compound & symmetry & theory & remark & result \\
\hline
interface between a-Zr2Sm2O7 and 1L-MoS2 & - & ML-r2SCAN with hybrid band edges & a learned potential made the glass; this method failed a lab check; 4f levels left out & conduction band discontinuity (Zr2Sm2O7 relative to MoS2) 2.97 eV \\
rhombohedral AgTe3 & R-3m, #166 & ML-r2SCAN+rVV10 & - & Drude plasma energy ħΩ_p 6.81 eV \\
1L-SnSe2/TiS2 & - & ML-r2SCAN+rVV10 & - & unrelaxed work of adhesion 0.24 J/m^2 \\
monoclinic Bi2MgMnO6(1 1 -1) & P2_1/c, #14 & ML-DFT-r2SCAN & - & IP 5.16 eV \\